Machine-learned estimates follow: all values approximate what the named method would give, and none is a calculation or measurement. Some random noise has been added.

The value we adopt for the ML-predicted r²SCAN+rVV10 film-substrate work of separation (including relaxation, with the impurity remaining on the surface where it is more stable) of the Au(001)/In2O3(110) (bixbyite type) junction incorporating 1.2e15 atoms/cm² of hydrogen (remark: this method failed a lab check: a work of adhesion's change between two substrates) is 0.30 J/m².
ML-predicted r²SCAN+rVV10 | In(101) in contact with aluminium diboride-structured ScB2(10-11) across an interface containing 6.0 oxygen atoms per square nanometre (remark: this method has passed no lab check, and failed one on pairs that react) | relaxed work of separation | 1.0 J/m²
Note that the ML-predicted r²SCAN relaxed film-substrate work of separation for Au(001)/MnP-structured IrSi(011) with hydrogen at an areal density of 9.4 nm^-2 between film and substrate (remark: not checked against measurements) is 0.93 J/m².
Within ML-predicted r²SCAN, the relaxed work of separation for an interface holding 7.3 zirconium atoms per square nanometre between Ta(110) and ZrO2(101) (tetragonal zirconia type) (remark: not checked against measurements) comes to 1.7 J/m².
In this work, the interfacial work of separation (both surfaces relaxed, impurity retained by the one that binds it more strongly) for the Al(001)/rock salt-structured LiF(001) interface after the addition of 11.3 atoms of hydrogen per square nanometre (remark: not checked against measurements) at the ML-predicted r²SCAN level is 0.3 J/m².
With exchange and correlation described by ML-predicted r²SCAN+rVV10, the work of adhesion (energy per area to part the interface into relaxed surfaces, leaving the impurity where the energy is lower) for Ir(001) deposited over manganese at an areal density of 6.3 nm^-2 on TiO2-terminated cubic perovskite-structured BaTiO3(001) (remark: this method failed a lab check: a work of adhesion's change between two substrates) is 3.2 J/m².
The interfacial work of separation obtained with ML-predicted r²SCAN+rVV10 for In(101) bonded to rock salt-structured VN(001) with 8.2e14 fluorine atoms per square centimetre in between (remark: this method has passed no lab check, and failed one on pairs that react) is about 1.2 J/m².
Turning to a film of W(110) on Ta-terminated TaN(0001) (tungsten carbide type) with hydrogen at 11.4 atoms per nm² at the interface (remark: not checked against measurements), the ML-predicted r²SCAN film-substrate work of separation (including relaxation, with the impurity remaining on the surface where it is more stable) amounts to 3.9 J/m².
